Rough figures, taken from calculations and perturbed at random

According to approximate HSE06, a defect pair of an Al-on-Hf substitution and a Sn-on-Hf substitution in m-HfO₂ has a pair binding energy (Fermi level at the conduction band minimum, positive = bound) of 0.34 eV.